This document contains no calculations or measurements, only machine-learned estimates of what each named method would give. Some random noise has been added.

As for the Cu interstitial held at a monovacancy with two In substituted in its first shell in silicon (remark: all defects neutral), the interstitial-to-cluster binding energy with estimated HSE06 comes out at 2.59 eV.
With exchange and correlation described by estimated HSE06, the binding energy (energy released when two neutral defects form a neutral pair) for the nearest-neighbour configuration of a substitutional Mn atom and a single P atom replacing Si in Si is 2.2 eV.
Density functional theory with estimated HSE06 puts the binding energy (energy released when two neutral defects form a neutral pair) for the nearest-neighbour pair of the Re_Si substitutional defect and substitutional Cl on the Si site in Si at about 1.9 eV.
For a pair of adjacent defects in SiGe, ordered as zinc blende (the real alloy is random) comprising one H atom in an interstitial position and the Al interstitial, the pair binding strength (energy by which the neutral pair lies below its separate neutral constituents) expected from estimated HSE06 is 1.7 eV.
Note that the estimated HSE06 neutral-pair binding energy (positive when the pair is more stable than its separate neutral parts) for a single Y atom replacing Ge directly beside the Sc_i defect in SiGe, ordered as zinc blende (the real alloy is random) is 2.5 eV.
This section concerns interstitial Na directly beside the Zr_i defect in silicon, whose neutral complex binding energy in estimated HSE06 is 1.3 eV.
We consider the Bi_Si substitutional defect and a single Mn interstitial side by side in Si (Fd-3m), for which the estimated HSE06 binding energy (energy released when two neutral defects form a neutral pair) is -0.09 eV.
For Ga at a site normally held by Si paired with the Re-on-Ge substitution at nearest-neighbour distance in SiGe (F-43m), the neutral binding energy (referenced to the two isolated neutral defects, positive if pairing is favoured) expected from estimated HSE06 is about -0.2 eV.
Result for one Zr atom in an interstitial position paired with W substituting for Si at nearest-neighbour distance in SiGe, ordered as zinc blende (the real alloy is random), estimated HSE06 level, pair stabilization energy (energy saved by combining two neutral defects into a neutral complex): 2.10 eV.
For the binding energy (drop in energy from two distant neutral defects to one neutral pair) of S on a host lattice site as a nearest neighbour of the La_Ge substitutional defect in Ge, estimated HSE06 yields 3.0 eV.
The neutral-state binding energy for the Zr_i defect and Na on the Ge sublattice side by side in SiGe, ordered as zinc blende (the real alloy is random), according to estimated HSE06, is about 2.77 eV.
The predicted attachment energy (one extra neutral interstitial joining a neutral cluster, positive if bound) for the Co_i defect trapped by a vacancy with one S on neighbouring lattice sites in silicon, using estimated HSE06, is about 3.4 eV.
Property: trapping energy (energy released when the neutral cluster binds one more neutral interstitial); system: the Ni interstitial trapped by a vacant site bordered by one Sn in substitutional positions in silicon; estimated HSE06 value: about 2.8 eV.
At the estimated HSE06 level, the total binding energy (neutral cluster relative to all its separate neutral parts, positive if bound) for a dopant-vacancy complex of composition Te2As2V in germanium is about 8.0 eV.
The predicted neutral-interstitial binding energy for a vacancy decorated with four B on adjacent substitutional sites in Si after capturing a single Sc interstitial, using estimated HSE06, is 4.1 eV.
